At the ML-HSE06 with spin–orbit coupling level, Hg0.25Zn0.5625Cd0.1875Se0.4375Te0.5625/In0.875Ga0.125As on InAs0.8125Sb0.1875(001) (remark: this method failed a lab check) shows an electron barrier from the first layer into the second of -0.61 eV. According to ML-HSE06 with spin–orbit coupling, the GaSb–In₀.₂₅Al₀.₇₅As₀.₃₇₅Sb₀.₆₂₅ heterointerface (substrate: GaSb(001)) (remark: this method failed a lab check) has an electron barrier from the first layer into the second of 0.31 eV. At the ML-HSE06 with spin–orbit coupling level, the CdSTe (Te content 31.25%)–GaSb heterointerface (substrate: GaSb(001)) (remark: this method failed a lab check) shows an electron barrier from the first layer into the second of 0.48 eV. At the ML-HSE06 with spin–orbit coupling level, the AlSb–AlGaSb (Al content 93.75%) heterointerface (substrate: GaSb(110)) (remark: this method failed a lab check) shows an electron barrier from the first layer into the second of 0.00 eV. At the ML-HSE06 with spin–orbit coupling level, the InGaAs (In content 56.25%)–In₀.₇₅Ga₀.₂₅P₀.₆₂₅Sb₀.₃₇₅ heterointerface (substrate: GaAs(001)) (remark: this method failed a lab check) shows an electron barrier from the first layer into the second of 0.33 eV. At the ML-HSE06 with spin–orbit coupling level, the In₀.₃₇₅Al₀.₆₂₅As₀.₉₃₇₅Sb₀.₀₆₂₅–Hg₀.₁₈₇₅Zn₀.₈₁₂₅S₀.₅Se₀.₅ heterointerface (substrate: In₀.₃₇₅Al₀.₆₂₅As(001)) (remark: this method failed a lab check) shows an electron barrier from the first layer into the second of -0.45 eV. According to ML-HSE06 with spin–orbit coupling, the ZnCdSe (Zn content 31.25%)–Al₀.₃₇₅Ga₀.₆₂₅As₀.₆₂₅P₀.₃₇₅ heterointerface (substrate: GaAs(001)) (remark: this method failed a lab check) has an electron barrier from the first layer into the second of 0.80 eV. At the ML-HSE06 with spin–orbit coupling level, the In₀.₈₇₅Ga₀.₁₂₅As₀.₁₂₅P₀.₈₇₅–In₀.₇₅Ga₀.₂₅As₀.₈₁₂₅P₀.₁₈₇₅ heterointerface (substrate: InP(110)) (remark: this method failed a lab check) shows an electron barrier from the first layer into the second of -0.23 eV. At the ML-HSE06 with spin–orbit coupling level, ZnS0.4375Te0.5625/GaP on Al0.4375Ga0.5625P(001) (remark: this method failed a lab check) shows an electron barrier from the first layer into the second of 0.01 eV. At the ML-HSE06 with spin–orbit coupling level, the InGaP (In content 56.25%)–GaP heterointerface (substrate: Al₀.₁₂₅Ga₀.₈₇₅As(001)) (remark: this method failed a lab check) shows an electron barrier from the first layer into the second of -0.09 eV. At the ML-HSE06 with spin–orbit coupling level, the HgZnS (Hg content 18.75%)–SiGe (Ge content 87.5%) heterointerface (substrate: GaAs(001)) (remark: this method failed a lab check) shows an electron barrier from the first layer into the second of 0.23 eV. According to ML-HSE06 with spin–orbit coupling, the MgS₀.₅₆₂₅Se₀.₁₈₇₅Te₀.₂₅–In₀.₁₈₇₅Ga₀.₈₁₂₅As₀.₃₁₂₅P₀.₆₈₇₅ heterointerface (substrate: GaAs(110)) (remark: this method failed a lab check) has an electron barrier from the first layer into the second of -0.29 eV. At the ML-HSE06 with spin–orbit coupling level, the In₀.₅₆₂₅Ga₀.₄₃₇₅As₀.₇₅Sb₀.₂₅–InGaSb (In content 50%) heterointerface (substrate: In₀.₅Ga₀.₅Sb(110)) (remark: this method failed a lab check) shows an electron barrier from the first layer into the second of 0.84 eV. At the ML-HSE06 with spin–orbit coupling level, the Si–In₀.₉₃₇₅Al₀.₀₆₂₅As₀.₇₅P₀.₂₅ heterointerface (substrate: GaAs₀.₈₁₂₅Sb₀.₁₈₇₅(001)) (remark: this method failed a lab check) shows an electron barrier from the first layer into the second of 0.20 eV. According to ML-HSE06 with spin–orbit coupling, In0.3125Al0.6875As0.8125Sb0.1875/In0.3125Al0.25Ga0.4375As0.8125Sb0.1875 on GaSb(001) (remark: this method failed a lab check) has an electron barrier from the first layer into the second of -0.42 eV. At the ML-HSE06 with spin–orbit coupling level, the InGaAs (In content 93.75%)–AlGaSb (Al content 56.25%) heterointerface (substrate: In₀.₁₂₅Ga₀.₈₇₅As(001)) (remark: this method failed a lab check) shows an electron barrier from the first layer into the second of 0.76 eV. At the ML-HSE06 with spin–orbit coupling level, the Si–SiGe (Ge content 12.5%) heterointerface (substrate: Si₀.₇₁₈₇₅Ge₀.₂₈₁₂₅(001)) (remark: this method failed a lab check) shows an electron barrier from the first layer into the second of 0.10 eV. According to ML-HSE06 with spin–orbit coupling, the AlGaP (Al content 6.25%)–In₀.₄₃₇₅Al₀.₅₆₂₅As₀.₃₇₅P₀.₆₂₅ heterointerface (substrate: Ge(110)) (remark: this method failed a lab check) has an electron barrier from the first layer into the second of -0.02 eV. According to ML-HSE06 with spin–orbit coupling, GaAs/AlAs0.6875Sb0.3125 on GaAs(001) (remark: this method failed a lab check) has an electron barrier from the first layer into the second of 0.02 eV. According to ML-HSE06 with spin–orbit coupling, the AlGaSb (Al content 56.25%)–InAlSb (In content 50%) heterointerface (substrate: GaSb(001)) (remark: this method failed a lab check) has an electron barrier from the first layer into the second of -0.05 eV. At the ML-HSE06 with spin–orbit coupling level, Mg0.375Zn0.625O/In0.25Al0.75N on GaN(0001) (remark: this method failed a lab check) shows an electron barrier from the first layer into the second of -0.09 eV. According to ML-HSE06 with spin–orbit coupling, the AlGaP (Al content 25%)–AlAsP (P content 68.75%) heterointerface (substrate: Ge(110)) (remark: this method failed a lab check) has an electron barrier from the first layer into the second of -0.20 eV. At the ML-HSE06 with spin–orbit coupling level, the In₀.₅₆₂₅Al₀.₁₂₅Ga₀.₃₁₂₅P–InAlP (In content 87.5%) heterointerface (substrate: AlP(001)) (remark: this method failed a lab check) shows an electron barrier from the first layer into the second of -0.20 eV. According to ML-HSE06 with spin–orbit coupling, the InGaP (In content 68.75%)–SiGe (Ge content 59.375%) heterointerface (substrate: In₀.₁₈₇₅Al₀.₁₂₅Ga₀.₆₈₇₅As(110)) (remark: this method failed a lab check) has an electron barrier from the first layer into the second of -0.19 eV. At the ML-HSE06 with spin–orbit coupling level, the AlGaSb (Al content 50%)–CdSe heterointerface (substrate: CdTe(001)) (remark: this method failed a lab check) shows an electron barrier from the first layer into the second of -0.81 eV. At the ML-HSE06 with spin–orbit coupling level, the In₀.₄₃₇₅Al₀.₃₇₅Ga₀.₁₈₇₅As–InAlAs (In content 87.5%) heterointerface (substrate: In₀.₄₃₇₅Ga₀.₅₆₂₅As(001)) (remark: this method failed a lab check) shows an electron barrier from the first layer into the second of -0.39 eV. At the ML-HSE06 with spin–orbit coupling level, the CdMgS (Cd content 31.25%)–Al₀.₃₁₂₅Ga₀.₆₈₇₅As₀.₅Sb₀.₅ heterointerface (substrate: Hg₀.₅Zn₀.₅S(001)) (remark: this method failed a lab check) shows an electron barrier from the first layer into the second of 0.22 eV. At the ML-HSE06 with spin–orbit coupling level, In0.6875Ga0.3125As0.625P0.375/In0.25Al0.75As on InP(001) (remark: this method failed a lab check) shows an electron barrier from the first layer into the second of 0.74 eV. At the ML-HSE06 with spin–orbit coupling level, the ZnCdSe (Zn content 37.5%)–Al₀.₅Ga₀.₅As₀.₂₅Sb₀.₇₅ heterointerface (substrate: InP(001)) (remark: this method failed a lab check) shows an electron barrier from the first layer into the second of 0.94 eV. At the ML-HSE06 with spin–orbit coupling level, the InAlP (In content 75%)–In₀.₃₇₅Al₀.₅Ga₀.₁₂₅As heterointerface (substrate: InP(110)) (remark: this method failed a lab check) shows an electron barrier from the first layer into the second of -0.04 eV. At the ML-HSE06 with spin–orbit coupling level, In0.5Ga0.5As0.125Sb0.875/AlSb on InAs0.875Sb0.125(001) (remark: this method failed a lab check) shows an electron barrier from the first layer into the second of 0.75 eV. According to ML-HSE06 with spin–orbit coupling, In0.8125Al0.1875As0.25P0.75/In0.6875Ga0.3125As0.3125P0.6875 on AlSb(001) (remark: this method failed a lab check) has an electron barrier from the first layer into the second of -0.23 eV.